Estimates for ideal, clean interfaces

Crystal	Theory	Remark	W_sep [J m⁻²]
YZn(110) on top of FeAl3Si2(110)	surrogate r²SCAN+rVV10	-	2.53
P63/mmc Mg(10-10) on I4/mcm Mo5Si3(101)	surrogate r²SCAN+rVV10	-	2.47
PdCoO2(01-15) on top of AgBr(100)	surrogate r²SCAN+rVV10	this method failed a lab check: work of separation	1.24
Co(0001)/Pb-terminated PbTiO3(100) (tetragonal perovskite structure)	surrogate r²SCAN+rVV10	this method failed a lab check: a work of adhesion's change between two substrates	0.98
SmRh(110) on top of Si(111)	surrogate r²SCAN+rVV10	this method failed a lab check: work of separation	2.89
Ti(0001) on top of SnO2(101)	surrogate r²SCAN+rVV10	this method failed a lab check: work of separation	6.41
YGa2(10-11) on top of ScB2(0001)	surrogate r²SCAN+rVV10	-	3.52
SrZn2P2(10-11) on top of UO3(110)	surrogate r²SCAN+rVV10	-	0.97
Im-3m Fe(110) on R-3m CuCrO2(1-102)	surrogate r²SCAN+rVV10	this method failed a lab check: work of separation	1.9
Pm-3m ThRh3(100) on Pm-3m CsBr(100)	surrogate r²SCAN+rVV10	this method failed a lab check: work of separation	1.08
Mo2C(101) on top of ThRh3(111)	surrogate r²SCAN+rVV10	-	3.85
Ti(10-10) on top of PaIr3(100)	surrogate r²SCAN+rVV10	-	6.43